The following values are all machine-learning estimates of the named functional's results, rather than calculations or measurements. Some random noise has been added.

The surrogate r2SCAN segregation energy (negative when the best interface site is more stable than a site inside the semiconductor) for an extra B atom between lattice sites at the SiGe(001) face beneath a layer of Sc2Sb (remark: an idealized interface) is -3.4 eV.
Note on Mg substituting for Mo as a nearest neighbour of Ga substituting for Mo in MoS2 (P63/mmc): neutral-pair binding energy (positive when the pair is more stable than its separate neutral parts) with surrogate HSE06 is about 1.0 eV.
The entry for the Ca_Ge substitutional defect immediately neighbouring vanadium at an interstitial site in SiGe (remark: all defects neutral) records the surrogate HSE06 binding energy as 2.1 eV.
Property: trapping energy (energy released when the neutral cluster binds one more neutral interstitial); system: the Fe_i defect added to the vacancy-dopant cluster SV in Ge; surrogate HSE06 value: 3.4 eV.
The surrogate r2SCAN functional places the impurity-modified work of separation for the W(110)/rock salt-type NaF(001) interface after the addition of F impurities at 7.2e14 cm⁻² (remark: not checked against measurements) at about 0.36 J/m².
For germanium containing the vanadium interstitial attached to a vacant site bordered by two Al in substitutional positions, surrogate HSE06 gives the attachment energy (one extra neutral interstitial joining a neutral cluster, positive if bound) as 2.5 eV.
Entry for a single O interstitial adjacent to interstitial Ag in ZnTe: surrogate HSE06 pairing energy (isolated neutral defects minus neutral pair, positive if bound) = 1.7 eV.
Surrogate r2SCAN interfacial segregation energy for one Ge atom in place of a host Si atom at the Si(111) face beneath a layer of K (bcc) (remark: an idealized interface): -0.2 eV.
For a vacancy left by a missing Cu atom as a nearest neighbour of a single Co atom replacing Cu in Cu2O, we find the surrogate HSE06 pair stabilization energy (energy saved by combining two neutral defects into a neutral complex) to be 1.4 eV.
The surrogate HSE06 number for the pairwise binding energy of the 1NN complex of a substitutional Al atom with an extra Ta atom between lattice sites in silicon (remark: all defects neutral) is 1.69 eV.
Based on surrogate HSE06, the neutral-pair binding energy for one vanadium atom in place of a host Si atom next to the Mg-on-Si substitution in Si is estimated at about 2.4 eV.
Surrogate r2SCAN predicts the relaxed work of separation for Ru(0001) in contact with PdCoO2(01-12) (delafossite structure) across an interface containing an amount of N equivalent to 3/4 ML (remark: not checked against measurements) to be about 1.2 J/m².
When the Sb(0001)-on-cubic perovskite-type KMgF3(110) interface carrying H at a dose of 1.3e15 cm^-2 (remark: not checked against measurements) is treated with surrogate r2SCAN, the work of adhesion (energy per area to part the interface into relaxed surfaces, leaving the impurity where the energy is lower) is 0.1 J/m².
Using surrogate HSE06, we find that the defect-pair binding energy (all species neutral, positive for attraction) for substitutional O and the Nb interstitial on neighbouring sites in germanium is 3.2 eV.
Question: For the Mo(110)/Mo-ended cubic perovskite-type SrMoO3(001) interface after the addition of 6.4 atoms of Cl per square nanometre (remark: not checked against measurements), what is the relaxed work of separation (impurity left on the energetically preferred surface) in surrogate r2SCAN? Answer: 0.2 J/m2.
Surrogate HSE06 puts the pair binding energy for S substituting for O next to an extra F atom between lattice sites in TiO2 (I41/amd) (remark: all defects neutral) at about 0.5 eV.
